ML-r²SCAN+rVV10 with HSE06 band edges gives the ferroelectric orthorhombic HfO<sub>2</sub>(110)/zinc-blende AlSb(110) interface a valence offset (film less substrate) of -4.06 eV.
ML-r²SCAN+rVV10 with HSE06 band edges gives the cubic ZnGa<sub>2</sub>O<sub>4</sub>(110)/trigonal La<sub>2</sub>O<sub>2</sub>S(0001) interface a valence offset (film less substrate) of -1.50 eV.
ML-r²SCAN+rVV10 with HSE06 band edges predicts that Pm-3m PbTiO3(100) on Fm-3m KCl(100) has a valence offset (film less substrate) of 1.28 eV.
ML-r²SCAN+rVV10 with HSE06 band edges predicts that the rhombohedral Bi<sub>2</sub>Te<sub>2</sub>Se(0001)/tetragonal AlInAs<sub>2</sub>(100) [zincblende (110)] interface has a valence offset (film less substrate) of -0.33 eV.